# Machine-learning estimates for real and hypothetical materials (not first-principles results)

the a-SiO2/a-HfO2 heterostructure with a ternary oxide interlayer of 75 cation% Na and 25 cation% Ge was studied in ML-DFT (r2SCAN) (remark: a learned potential made the glass; this method failed a lab check; the HfO2 is largely crystalline), where its threshold voltage shift equals -1.225 V.
amorphous SiO2/HfO2 with an oxide layer of 50% Rb and 50% Ga was studied in ML-DFT (r2SCAN) (remark: a learned potential made the glass; this method failed a lab check; the HfO2 is largely crystalline), where its threshold voltage shift equals -1.025 V.
the a-SiO2/a-HfO2 heterostructure with a ternary oxide interlayer of 50 cation% Ga and 50 cation% Sc was studied in ML-DFT (r2SCAN) (remark: a learned potential made the glass; this method failed a lab check; the HfO2 is largely crystalline), where its threshold voltage shift equals -0.034 V.
the a-SiO2/a-HfO2 heterostructure with a ternary oxide interlayer of 75 cation% Ra and 25 cation% Nb was studied in ML-DFT (r2SCAN) (remark: a learned potential made the glass; this method failed a lab check; the HfO2 is largely crystalline), where its threshold voltage shift equals -0.990 V.
Within ML-DFT (r2SCAN), the a-SiO2/a-HfO2 heterostructure with a ternary oxide interlayer of 75 cation% Be and 25 cation% Bi (remark: a learned potential made the glass; this method failed a lab check; the HfO2 is largely crystalline) is found to have a threshold voltage shift of -0.178 V.
Within ML-DFT (r2SCAN), the a-SiO2/a-HfO2 heterostructure with a ternary oxide interlayer of 50 cation% Ba and 50 cation% Te (remark: a learned potential made the glass; this method failed a lab check; the HfO2 is largely crystalline) is found to have a threshold voltage shift of -1.040 V.
the a-SiO2/a-HfO2 heterostructure with a ternary oxide interlayer of 75 cation% In and 25 cation% Ca was studied in ML-DFT (r2SCAN) (remark: a learned potential made the glass; this method failed a lab check; the HfO2 is largely crystalline), where its threshold voltage shift equals -0.399 V.
Within ML-DFT (r2SCAN), amorphous SiO2/HfO2 with an oxide layer of Ta, at 10.9×10¹⁴ cations/cm² (remark: a learned potential made the glass; this method failed a lab check; the HfO2 is largely crystalline) is found to have a threshold voltage shift of -0.220 V.